Please note that all values here are machine-learned estimates of the indicated method's results, not actual calculations or measurements. Some random noise has been added.

With exchange and correlation described by ML-estimated r2SCAN, the relaxed work of separation (impurity left on the energetically preferred surface) for Ti(0001)/BaO-ended BaZrO3(001) (cubic perovskite structure) with O at an areal density of 11.4 nm^-2 between film and substrate (remark: not checked against measurements) is about 1.2 J/m².
Evaluating the relaxed work of separation (impurity left on the energetically preferred surface) for Co2Si-type Ni2Si(210) coated with W(110), with an amount of N equivalent to 0.83 ML at the boundary (remark: not checked against measurements) with ML-estimated r2SCAN gives 1.8 J/m2.
If ML-estimated HSE06 is used for a single Ga atom replacing Ge and substitutional Ta on the Si site side by side in SiGe, the resulting pairing energy (isolated neutral defects minus neutral pair, positive if bound) is 0.8 eV.
The value we adopt for the ML-estimated HSE06 pair binding energy (neutral charge states, negative if unbound) of P at a site normally held by Mo in the first coordination shell of the La-on-Te substitution in monolayer MoTe2 is 2.0 eV.
The entry for Pt-ended delafossite-type PtCoO2(0001) coated with Pd(111), with an amount of Cr equivalent to 1/4 ML at the boundary (remark: this method has passed no lab check, and failed one on pairs that react) records the ML-estimated r2SCAN+rVV10 relaxed work of separation as 4.2 J/m2.
For the separation energy per unit area (after relaxation, impurity kept on the side that minimizes the energy) of Bi(0001) on ThO2(111) (fluorite structure) with Ti at a coverage of 1.14 ML between them (remark: not checked against measurements), ML-estimated r2SCAN yields 0.79 J/m².
Within the ML-estimated r2SCAN approximation, the film-substrate work of separation (including relaxation, with the impurity remaining on the surface where it is more stable) for a layer of TiN(001) on a substrate of LiTaO3(11-20) (lithium niobate structure) with 6.2 atoms/nm² of O sandwiched between them (remark: not checked against measurements) takes the value 1.50 J/m².
Q: What is the ML-estimated r2SCAN best-site segregation energy (interface minus semiconductor interior) for interstitial Cr at an interface site in the Pd (fcc)/Ge(001) stack (remark: an idealized interface)? A: -2.15 eV.
What does ML-estimated HSE06 give for the pair binding energy (energy of the isolated neutral defects minus that of the neutral pair) of one Nb atom in place of a host Si atom in the first coordination shell of Cu at a site normally held by Si in SiGe, ordered as zinc blende (the real alloy is random)? 1.1 eV.
ML-estimated r2SCAN+rVV10 relaxed separation work (lower of the values for leaving the impurity on the film or on the substrate) for PtCoO2(01-12) (delafossite structure) coated with Pt(111), with 0.53 ML of O at the boundary (remark: this method has passed no lab check, and failed one on pairs that react): 1.7 J/m².
The ML-estimated r2SCAN data give the dopant segregation energy (positive if the dopant prefers the semiconductor interior to every interface site) for interstitial Zn at the Ge(111) face beneath a layer of CoSi (remark: an idealized interface) as -1.6 eV.
The ML-estimated HSE06 result for the binding energy of the defect formed when a vacancy left by a missing N atom captures an extra Ag atom between lattice sites in Si2N2O (remark: all defects neutral) is 3.8 eV.
For the Nb_i defect at the SiGe(001) face beneath a layer of HfGe (FeB type) (remark: an idealized interface), the interface segregation energy (referenced to the dopant inside the semiconductor, negative if the best interface site attracts it) at the ML-estimated r2SCAN level of theory is -2.7 eV.
In ML-estimated r2SCAN, the segregation energy (minimum dopant energy over interface sites minus its energy within the semiconductor) associated with Al on a host lattice site at an interface site in the Au/SiGe(001) stack (remark: an idealized interface) is about -0.57 eV.
Within the ML-estimated HSE06 approximation, the pairing energy (isolated neutral defects minus neutral pair, positive if bound) for the Pd_Si substitutional defect and a single Ru interstitial side by side in SiGe takes the value 1.7 eV.
